ML estimates for known or invented materials (not first-principles results):

* amorphous Ge0.6Zn0.4O1.6 on 4H-SiC: ML-r²SCAN with hybrid band edges (remark: a learned potential made the glass; this method failed a lab check) conduction band offset (Ge$_{0.6}$Zn$_{0.4}$O$_{1.6}$ minus 4H-SiC) -0.60 eV